A fitted model's guesses for known or invented materials (not first-principles results).

Q: What does ML-r2SCAN give for AgBa3IO7 [F-43m, #216]?
A: The εs is 16.0.

Task: estimate the ML-r2SCAN and r2SCAN+rVV10 result for ZnAgBSe3 [Pm, #6].
Answer: εs 9.2

Task: estimate the ML-r2SCAN result for KPaAs2O8 [P-3m1, #164].
Answer: εs 9.7

Task: estimate the ML-r2SCAN and r2SCAN+rVV10 result for Cs3KZn2I2Cl6 [P-1].
Answer: εs 6.07

Q: What does ML-r2SCAN and r2SCAN+rVV10 give for ZnBe2Se3 [Fdd2]?
A: The εs is 8.3.

Task: estimate the ML-r2SCAN+U, with HSE06's ε∞ result for V2MgCu2O8 [P21/c, #14].
Answer: εs 9.3

Task: estimate the ML-r2SCAN and r2SCAN+rVV10 result for TiCoAgSe4 [I-4, #82].
Answer: εs 15.2

Task: estimate the ML-r2SCAN+U and HSE06 result for SrCaNiAs2O8 [P63/mmc, #194].
Answer: εs 12.5

Task: estimate the ML-r2SCAN and r2SCAN+rVV10 result for Nb2Na2Ba2Se9 [Cm, #8].
Answer: εs 14.9

Q: What does ML-r2SCAN give for Al4Sc2Ba6O15 [Cc, #9]?
A: The εs is 18.9.

Task: estimate the ML-r2SCAN and r2SCAN+rVV10 result for InCaAsSe [R3m, #160].
Answer: εs 13.5

Q: What does ML-r2SCAN give for Cu4In4Zn2Ge2S11 [I-42m, #121]?
A: The εs is 13.1.

Q: What does ML-r2SCAN give for Ti6Li2O13 [C2/m, #12]?
A: The εs is 27.2.

Q: What does ML-r2SCAN give for Cs3SbO3 [I-43m, #217]?
A: The εs is 8.2.

Q: What does ML-r2SCAN+U and HSE06 give for WCrTa2O11 [P21/m, #11]?
A: The εs is 37.9.

Q: What does ML-r2SCAN+U and PBEsol+U give for Cu3Cs3Se4O16 [P21/c, #14]?
A: The εs is 7.6.

Q: What does ML-r2SCAN give for Sn3Y16Ge21N32 [Aea2, #41]?
A: The εs is 23.6.

Q: What does ML-r2SCAN give for Sc2(TeO3)3 [Pnma]?
A: The εs is 15.3.

Task: estimate the ML-r2SCAN result for Al2Si2O7 [C2/m, #12].
Answer: εs 8.4

Q: What does ML-r2SCAN give for Al6Mg3SrSi3C11 [R3, #146]?
A: The εs is 18.1.

Task: estimate the ML-r2SCAN result for Zn3As2S8 [P21/c, #14].
Answer: εs 8.5

Task: estimate the ML-r2SCAN result for Nb2Ba2O7 [Cmc21, #36].
Answer: εs 56.3

Q: What does ML-r2SCAN and r2SCAN+rVV10 give for HgBeSe2 [Ccce, #68]?
A: The εs is 14.6.

Task: estimate the ML-r2SCAN+U, with HSE06's ε∞ result for Mg2Ge3O8 [C2/m, #12].
Answer: εs 9.1